ML-r2SCAN meta-GGA predicts that PdLa2Ru (space group Immm) has a reflectivity at the dip of 50.0 %.
ML-r2SCAN meta-GGA predicts that Y3Mg7Ru (space group P63/mmc) has a reflectivity at the dip of 58.0 %.
ML-r2SCAN meta-GGA gives La4Sc2Ga3Cu2Sn2 (space group R-3m) a reflectivity at the dip of 46.7 %.
ML-r2SCAN meta-GGA gives pyrochlore-type Am2Zr2O7 a reflectivity at the dip of 9.9 %.
ML-r2SCAN meta-GGA predicts that Am6Ti4Sb5O8 (space group Immm) has a reflectivity at the dip of 32.6 %.
ML-r2SCAN meta-GGA predicts that Yb2Cu4Ge3Si (space group P3m1) has a reflectivity at the dip of 40.1 %.
ML-r2SCAN+rVV10 predicts that SiGaSb2 (space group I-42d) has a reflectivity at the dip of 33.0 %.
ML-r2SCAN meta-GGA predicts that Hf3Al18Fe4Au2 (space group P-4m2) has a reflectivity at the dip of 50.8 %.
ML-r2SCAN meta-GGA gives Ti3Si8Tc4W21 (space group Immm) a reflectivity at the dip of 52.1 %.
ML-r2SCAN meta-GGA gives SrPd2Au2 (space group I4/mmm) a reflectivity at the dip of 45.1 %.
ML-r2SCAN meta-GGA predicts that La2Al (space group Fm-3m) has a reflectivity at the dip of 58.5 %.
ML-r2SCAN meta-GGA predicts that Ca8Ga5Ag15Au4 (space group Cmc2_1) has a reflectivity at the dip of 59.9 %.
ML-r2SCAN+rVV10 gives BaSr6Y2Se9 (space group Pmmn) a reflectivity at the dip of 5.2 %.
ML-r2SCAN meta-GGA predicts that Ti2BIn (space group P4/mmm) has a reflectivity at the dip of 44.8 %.
ML-r2SCAN meta-GGA predicts that Na2In2SnGe (space group P4/mmm) has a reflectivity at the dip of 57.3 %.
ML-r2SCAN meta-GGA predicts that H6Mg5Al (space group Immm) has a reflectivity at the dip of 43.0 %.
ML-r2SCAN+rVV10 gives BaSr2Pd2 (space group Cmc21) a reflectivity at the dip of 38.4 %.
ML-r2SCAN meta-GGA predicts that BaPdPtP2 (space group I-4m2) has a reflectivity at the dip of 30.7 %.
ML-r2SCAN meta-GGA predicts that Ti3Rh4Sn4 (space group Immm) has a reflectivity at the dip of 50.2 %.
ML-r2SCAN meta-GGA predicts that Sc2SiGe2 (space group P4/mbm) has a reflectivity at the dip of 51.2 %.
ML-r2SCAN meta-GGA predicts that Tm2Cu2Pb (space group Cmmm) has a reflectivity at the dip of 44.2 %.
ML-r2SCAN meta-GGA predicts that Zr3NaO (space group Pm-3m) has a reflectivity at the dip of 48.2 %.
ML-r2SCAN meta-GGA gives Ba3Cu2Zn4 (space group P-6m2) a reflectivity at the dip of 45.0 %.
ML-r2SCAN meta-GGA predicts that YNi2CrN (space group P4/mmm) has a reflectivity at the dip of 42.4 %.
ML-r2SCAN meta-GGA gives LiTi3V2S7 (space group P-3m1) a reflectivity at the dip of 27.3 %.
ML-r2SCAN meta-GGA predicts that Mn2VRh9W3 (space group Immm) has a reflectivity at the dip of 61.5 %.
ML-r2SCAN meta-GGA gives NbAg2Zn9 (space group R-3m) a reflectivity at the dip of 53.4 %.
ML-r2SCAN meta-GGA gives YRh2Zn (space group Fm-3m) a reflectivity at the dip of 38.9 %.
ML-r2SCAN meta-GGA gives SmCuPt3 (space group I4mm) a reflectivity at the dip of 54.5 %.
ML-r2SCAN meta-GGA gives NbPdBe7 (space group R-3m) a reflectivity at the dip of 44.7 %.
ML-r2SCAN meta-GGA gives Er5Zn2Bi (space group P-4m2) a reflectivity at the dip of 41.2 %.
ML-r2SCAN+rVV10 predicts that Li4CoPTe2 (space group P2/m) has a reflectivity at the dip of 22.7 %.